Estimates, from a fitted model

Columns: ML-estimated room-temperature thermal conductivity [W/m·K]; ML-estimated heat of formation [eV/atom]
GaGeTe3 | 1.04 -0.27
Cd₀.₁Sb₂Sn₀.₉Te₄ | 0.68 -0.21
Zn₀.₉₅Y₀.₀₅S | 7.0 -1.1
SrIn₃H₇O₉ | 2.07 -1.6
Ba₂Mg₂Zn₄Pt₃O₁₄ | 2.49 -1.9
Sr9Co4Rh9 | 17.6 -0.19
TlAgSO | 0.77 -0.49
Ta₂Cu₃Cl₉ | 1.16 -1.2
KNa9S5 | 3.33 -1.3
orthorhombic NbSnSe₅ (Cmcm) | 1.19 -0.61
Os0.58Fe0.18Rh0.18Se2 | 2.99 -0.42
Cd₀.₃₅Mn₀.₆₅Te | 1.73 -0.50
Nd₀.₀₂Sm₁.₉₈Zr₂O₇ | 1.89 -3.8
Mn₃Sn₂S₆ | 1.69 -0.78
cubic Zr₀.₈₆Ti₀.₁₄CoSb (F4̄3m) | 11.4 -0.77
Lu₂Al₂GeO₈ | 3.22 -3.3
YB₄O₈Cl | 3.97 -2.8
TiZnTe₄Se₂ | 1.08 -0.55
Zr0.82Y0.18O1.926 | 2.06 -3.8
SrSbP₂ | 1.46 -0.65
In₀.₈₈₉₉Ga₀.₀₃₇₁Te | 0.82 -0.39
Re₃Te₄Al | 3.20 -0.16
Be₃Sb₇ | 7.8 -0.03
Hg₃Ge₂O₆ | 2.34 -1.2